crystal & theory & unrelaxed work of adhesion [J m⁻²] \\
\hline
monolayer Bi$_2$Te$_3$ supported on Mo(111) & ML-r²SCAN+rVV10 & 2.90 \\
monolayer GaS on Ru(10-10) & ML-r²SCAN+rVV10 & 1.39 \\
monolayer ZrNCl supported on Re(0001) & ML-r²SCAN+rVV10 & 0.45 \\
monolayer ZrS$_2$ supported on VN(100) & ML-r²SCAN+rVV10 & 0.86 \\